{"compound": "glassy Hf0.73Al0.14Ti0.13O1.93", "method": "ML-r2SCAN", "remark": "a learned potential made the glass", "static dielectric constant ε_0": 19}
{"compound": "glassy Ta0.53Y0.47O2.03", "method": "ML-r2SCAN", "remark": "a learned potential made the glass", "static dielectric constant ε_0": 19}
{"compound": "amorphous S72Al17W11 oxide", "method": "ML-r2SCAN", "remark": "a learned potential made the glass", "static dielectric constant ε_0": 5.8}
{"compound": "glassy aluminum hafnium lanthanum oxynitride (Al0.38Hf0.35La0.27O1.346N0.219)", "method": "ML-r2SCAN", "remark": "a learned potential made the glass", "static dielectric constant ε_0": 18}
{"compound": "glassy silicon boron oxynitride (Si0.96B0.04O0.067N1.275)", "method": "ML-r2SCAN", "remark": "a learned potential made the glass", "static dielectric constant ε_0": 8}
{"compound": "glassy Si0.61Al0.26Zn0.13O1.74", "method": "ML-r2SCAN", "remark": "a learned potential made the glass", "static dielectric constant ε_0": 5.4}
{"compound": "a-In0.53Ge0.27Mg0.2", "method": "ML-r2SCAN", "remark": "a learned potential made the glass", "static dielectric constant ε_0": 23}
{"compound": "glassy In0.63Ba0.25Sc0.12O1.38", "method": "ML-r2SCAN", "remark": "a learned potential made the glass", "static dielectric constant ε_0": 16}
{"compound": "amorphous Ge44In13Te33Se10", "method": "ML-r2SCAN", "remark": "a learned potential made the glass", "static dielectric constant ε_0": 29}
{"compound": "amorphous P16.9B16.3O66.8", "method": "ML-r2SCAN", "remark": "a learned potential made the glass", "static dielectric constant ε_0": 4.4}
{"compound": "amorphous Zr63Al20Hf14La3 oxynitride with 28% N", "method": "ML-r2SCAN", "remark": "a learned potential made the glass", "static dielectric constant ε_0": 23}
{"compound": "glassy Se0.64Zn0.36", "method": "ML-r2SCAN", "remark": "a learned potential made the glass", "static dielectric constant ε_0": 12}
{"compound": "glassy Si0.43Al0.29B0.16Y0.12O1.71", "method": "ML-r2SCAN", "remark": "a learned potential made the glass", "static dielectric constant ε_0": 6.2}
{"compound": "amorphous Ag53Si47 oxide", "method": "ML-r2SCAN", "remark": "a learned potential made the glass", "static dielectric constant ε_0": 9}
{"compound": "glassy Nb0.57Hf0.37Ta0.06O2.31", "method": "ML-r2SCAN", "remark": "a learned potential made the glass", "static dielectric constant ε_0": 20}
{"compound": "glassy Se0.57Sb0.43", "method": "ML-r2SCAN", "remark": "a learned potential made the glass", "static dielectric constant ε_0": 28}
{"compound": "glassy Al0.94H0.06 (2.207 g/cm3)", "method": "ML-r2SCAN", "remark": "a learned potential made the glass", "static dielectric constant ε_0": 15}
{"compound": "glassy Zr0.64Zn0.3Si0.06O1.7", "method": "ML-r2SCAN", "remark": "a learned potential made the glass", "static dielectric constant ε_0": 20}
{"compound": "glassy As0.44Nb0.28Se0.26Sb0.02", "method": "ML-r2SCAN", "remark": "a learned potential made the glass", "static dielectric constant ε_0": 18}
{"compound": "glassy Ta0.39Sn0.36Ti0.19Ge0.06O2.2", "method": "ML-r2SCAN", "remark": "a learned potential made the glass", "static dielectric constant ε_0": 17}
{"compound": "glassy tantalum titanium aluminum oxynitride (Ta0.49Ti0.4Al0.11O0.876N0.876)", "method": "ML-r2SCAN", "remark": "a learned potential made the glass", "static dielectric constant ε_0": 27}
{"compound": "glassy Se0.32Sb0.29Ba0.27Ge0.12", "method": "ML-r2SCAN", "remark": "a learned potential made the glass", "static dielectric constant ε_0": 23}
{"compound": "amorphous Ge32Se42Te26", "method": "ML-r2SCAN", "remark": "a learned potential made the glass", "static dielectric constant ε_0": 13}
{"compound": "glassy Sb0.55S0.39Ag0.06", "method": "ML-r2SCAN", "remark": "a learned potential made the glass", "static dielectric constant ε_0": 29}
{"compound": "amorphous Ga73Al16B11 oxynitride with 93% N", "method": "ML-r2SCAN", "remark": "a learned potential made the glass", "static dielectric constant ε_0": 11}
{"compound": "glassy Ba0.88Si0.12O1.12", "method": "ML-r2SCAN", "remark": "a learned potential made the glass", "static dielectric constant ε_0": 17}
{"compound": "glassy Hf0.54La0.24Bi0.11Zn0.11O1.72", "method": "ML-r2SCAN", "remark": "a learned potential made the glass", "static dielectric constant ε_0": 22}
{"compound": "amorphous Ta58Ba22Zr20 oxynitride with 59% N", "method": "ML-r2SCAN", "remark": "a learned potential made the glass", "static dielectric constant ε_0": 22}
{"compound": "amorphous Si69Al31 oxynitride with 42% N", "method": "ML-r2SCAN", "remark": "a learned potential made the glass", "static dielectric constant ε_0": 7.1}
{"compound": "glassy Se0.69Sb0.16Te0.09Ge0.06", "method": "ML-r2SCAN", "remark": "a learned potential made the glass", "static dielectric constant ε_0": 17}
{"compound": "amorphous La54Zr39Te7 oxide", "method": "ML-r2SCAN", "remark": "a learned potential made the glass", "static dielectric constant ε_0": 24}
{"compound": "amorphous Sb92Lu8 oxynitride with 34% N", "method": "ML-r2SCAN", "remark": "a learned potential made the glass", "static dielectric constant ε_0": 23}